{"formula": "PdSn3Y", "sg": "I4mm, no. 107", "xc": "ML-DFT (r2SCAN)", "average linear thermal expansion coefficient at room temperature [ppm/°C]": 15.2}
{"formula": "S26AgNi9", "sg": "P63/mcm", "xc": "ML-r2SCAN+rVV10, quasi-harmonic to first order", "r²SCAN orientation-averaged coefficient of linear thermal expansion at room temperature [ppm/°C]": 10.8}
{"formula": "Al6Cr6Hf13Mg2Ti5", "sg": "P-4m2, no. 115", "xc": "ML-r2SCAN, quasi-harmonic to first order", "r²SCAN orientation-averaged coefficient of linear thermal expansion at room temperature [ppm/°C]": 8.4}
{"formula": "ordered K0.25Na0.75N3", "sg": "P63/mmc, no. 194", "xc": "ML-r2SCAN, quasi-harmonic to first order", "r²SCAN orientation-averaged coefficient of linear thermal expansion at room temperature [ppm/°C]": 38.0}
{"formula": "Bi3Ni3Sc2Y2", "sg": "P4mm, no. 99", "xc": "ML-r2SCAN, quasi-harmonic to first order", "r²SCAN orientation-averaged coefficient of linear thermal expansion at room temperature [ppm/°C]": 13.1}
{"formula": "Mn2TaSe6", "sg": "P-31m", "xc": "ML-r2SCAN+rVV10", "average linear thermal expansion coefficient at room temperature [ppm/°C]": 14.8}
{"formula": "GdIrO3", "sg": "Pnma, no. 62", "xc": "ML-r2SCAN, quasi-harmonic to first order", "r²SCAN orientation-averaged coefficient of linear thermal expansion at room temperature [ppm/°C]": 6.0}
{"formula": "As6GeMn2Sr5", "sg": "I-42d, no. 122", "xc": "ML-r2SCAN+rVV10", "average linear thermal expansion coefficient at room temperature [ppm/°C]": 13.3}
{"formula": "N4SiTi2", "sg": "Cmmm, no. 65", "xc": "ML-r2SCAN, quasi-harmonic to first order", "r²SCAN orientation-averaged coefficient of linear thermal expansion at room temperature [ppm/°C]": 8.3}
{"formula": "Be2GeO4", "sg": "C222, no. 21", "xc": "ML-r2SCAN, quasi-harmonic to first order", "r²SCAN orientation-averaged coefficient of linear thermal expansion at room temperature [ppm/°C]": 4.3}
{"formula": "ZrC", "sg": "Fm-3m", "xc": "ML-DFT (r2SCAN)", "average linear thermal expansion coefficient at room temperature [ppm/°C]": 5.7}
{"formula": "AlV2Ag", "sg": "Cmce", "xc": "ML-r2SCAN, quasi-harmonic to first order", "r²SCAN orientation-averaged coefficient of linear thermal expansion at room temperature [ppm/°C]": 12.4}
{"formula": "MgMnO4V", "sg": "Pca21, no. 29", "xc": "ML-DFT (r2SCAN)", "average linear thermal expansion coefficient at room temperature [ppm/°C]": 9.1}
{"formula": "O4SnZn2", "sg": "Imma, no. 74", "xc": "ML-DFT (r2SCAN)", "average linear thermal expansion coefficient at room temperature [ppm/°C]": 7.2}
{"formula": "CuRu2Y3", "sg": "P-42c, no. 112", "xc": "ML-r2SCAN, quasi-harmonic to first order", "r²SCAN orientation-averaged coefficient of linear thermal expansion at room temperature [ppm/°C]": 9.9}
{"formula": "Be2GeS4", "sg": "I-4, no. 82", "xc": "ML-r2SCAN, quasi-harmonic to first order", "r²SCAN orientation-averaged coefficient of linear thermal expansion at room temperature [ppm/°C]": 7.6}